Machine-learning estimates for possibly hypothetical materials.

Task: estimate the ML-r²SCAN result for LaSi3N5 (P212121) (at 300 K).
Answer: frequency below which heat is carried (50%) 59.2 cm-1

Task: estimate the ML-r²SCAN+rVV10 result for Rb₂NiTe₂ (C2/m) (at 300 K).
Answer: frequency below which heat is carried (50%) 33.7 cm-1

Q: What does ML-r²SCAN+rVV10 give for GeF4 (I4/mmm) (at 300 K)?
A: The frequency below which heat is carried (50%) is 90 cm-1.

Task: estimate the ML-r²SCAN+U result for Na2Co7Sb2P2O20 (P-1) (at 300 K).
Answer: frequency below which heat is carried (50%) 52.2 cm-1